Crystal & Symmetry & Case & Theory & Remark & Result \\
\hline
non-crystalline Ge0.1As0.26Se0.64 & - & - & ML-r2SCAN with HSE06's shift & a learned potential made the glass; this method failed a lab check & predicted band gap energy by the Tauc method 1.7 eV \\
TiTa2W & No. 225 & - & ML-DFT-r2SCAN & - & ħω_p 6.3 eV \\
WSi2/BAs (001) & - & - & ML-DFT-r2SCAN & - & interfacial energy γ 1.9 J/m^2 \\
Sr2HgMoO6 & No. 14 & - & ML-DFT-HSE06 & - & predicted bandgap 2.9 eV \\
RuAl(110) on CeO2(110) (fluorite structure) & - & - & ML-r2SCAN+rVV10 with HSE06 band edges & - & n-type SBH 0.7 eV \\
ordered Hg0.25Zn0.75Te & No. 31 & - & ML-TASK & - & predicted bandgap 1.8 eV \\
CuNiO3 & No. 44 & - & ML-DFT-r2SCAN & - & predicted bandgap 0.0 eV \\
K3LiGa4Se6 & C2/m & (021) surface & ML-r2SCAN+rVV10 & - & E_surf 0.5 J/m^2 \\
orthorhombic TiGe2 (111)/hexagonal AcBr3 (10-10) & - & - & ML-r2SCAN+rVV10 & this method failed a lab check & ideal work of separation (W_sep) 0.3 J/m^2 \\
Re2O7 (dirhenium heptoxide) & No. 148 & - & ML-DFT-HSE06 & - & predicted bandgap 4.9 eV \\
HgCa5O6 & No. 12 & - & ML-r2SCAN+U & - & formation energy from the elements -2.8 eV/atom \\
Ba2La4CdPtO10 & No. 65 & - & ML-HSE06, on the structure from r2SCAN+U & - & electronic contribution to the dielectric constant 4.5 \\
AgIn5Te8 & No. 111 & interstitial oxygen atom (O_i) & ML-DD-RSH-CAM & further charges may be stable & donor level (1+/0) above Ev 0.3 eV \\
non-crystalline Ta0.46Si0.38Mg0.16O2.07 & - & - & ML-DFT-r2SCAN & a learned potential made the glass & formation energy E_f -2.9 eV/atom \\
monolayer PtTe2 contacted by VTe2 & - & - & ML-r2SCAN+rVV10 with HSE06 band edges & this method failed a lab check & n-type SBH 0.8 eV \\
monolayer WSe2 contacted by VN (100) & - & - & ML-r2SCAN+rVV10 & - & ideal work of separation (unrelaxed) 0.5 J/m^2 \\
Mn3Ga3Fe6P4Rh2 & No. 115 & - & ML-DFT-r2SCAN & - & predicted bandgap 0.0 eV \\
Sb2O5 (diantimony pentoxide) & No. 62 & interstitial cobalt atom (Co_i) & ML-r2SCAN+rVV10 with HSE06 band edges & further charges may be stable & donor level (1+/0) above Ev 2.7 eV \\
ScGa & Fm-3m & Ga migration by the vacancy mechanism, path: the easiest & ML-r2SCAN on a learned potential's paths & - & diffusion barrier 0.8 eV \\
Sr3Hf6Mg3Ti2S22 & No. 12 & - & ML-r2SCAN and r2SCAN+rVV10 & - & ε(0) 27 \\
Al48Fe7MoIr7Rh & No. 31 & - & ML-DFT-r2SCAN & - & formation energy from the elements -0.4 eV/atom \\
KLuYSbO6 & No. 5 & lutetium monovacancy (V_Lu), under the most favorable growth conditions for the defect & ML-r2SCAN+rVV10 with HSE06 band edges & further charges may be stable & E_form (EF at midgap) 3.7 eV \\
Sr8Cr3Pd4RhC4 & No. 143 & - & ML-DFT-r2SCAN & - & formation energy from the elements -0.3 eV/atom \\
InSb/Zn0.125Mg0.875S0.9375Te0.0625, strained to InP (001) & - & - & ML-HSE06 + spin-orbit coupling & this method failed a lab check & valence-band offset (InSb minus Zn0.125Mg0.875S0.9375Te0.0625) 2.5 eV \\